Estimates from a network trained on simulations for possibly hypothetical materials (not simulated directly):

We ran ML-r2SCAN+rVV10 with HSE06 band edges on antisite Se on the Bi sublattice in BiSbSc2Se6 in P21/c (remark: further charges may be stable) and found that its donor level (+1/0) above Ev is 0.41 eV.

When P on Zn's site in BaZnP14 in Pnma is calculated with ML-DD-RSH-CAM (remark: further charges may be stable), the donor level (+1/0) above Ev is 1.22 eV.

When Mg replacing Cu in AlCu2InS4 in I-42m is calculated with ML-DFT-HSE06 (remark: further charges may be stable), the donor level (+1/0) above Ev is 1.70 eV.

When interstitial Na in NaS7SiY3 in P63 is calculated with ML-DFT-HSE06 (remark: further charges may be stable), the donor level (+1/0) above Ev is 3.04 eV.

When the N vacancy in BN3Zn3 in P4/mmm is calculated with ML-DD-RSH-CAM (remark: further charges may be stable), the donor level (+1/0) above Ev is 1.58 eV.

We ran ML-r2SCAN+rVV10 with HSE06 band edges on Ni on Cu's site in Cu2Al2Te3S in C2 (remark: further charges may be stable) and found that its donor level (+1/0) above Ev is 0.38 eV.

When Br replacing Se in Se6Ta3Y in P6322 is calculated with ML-r2SCAN+rVV10 with HSE06 band edges (remark: further charges may be stable), the donor level (+1/0) above Ev is 0.88 eV.

When the O vacancy in Au3GdO6 in C2/m is calculated with ML-DFT-HSE06 (remark: further charges may be stable), the donor level (+1/0) above Ev is 0.90 eV.